Approximate values from a learned model for materials that may not exist (not calculations):

Within an ML model of the study of adsorption in HSE06 (starting from r²SCAN's structures), Lu2S (0001) [R-3m] is found to have an adsorption energy E_ads of S at the HSE06 level of -3.8 eV. Within ML-r²SCAN+rVV10, amorphous hafnium aluminum zirconium oxide (Hf0.42Al0.33Zr0.25O1.835) (remark: a learned potential made the glass) is found to have a Young's modulus (Y) of 149 GPa. ScInSeS [R3m] was studied in ML-r²SCAN+rVV10, where its shear modulus G equals 23 GPa. the Al0.5625Ga0.4375As0.1875Sb0.8125/MgSe0.75Te0.25 heterojunction, pseudomorphic on In0.75Al0.25As(001) was studied in ML-HSE06+SOC (remark: this method failed a lab check), where its conduction band step from Al0.5625Ga0.4375As0.1875Sb0.8125 to MgSe0.75Te0.25 equals -0.2 eV.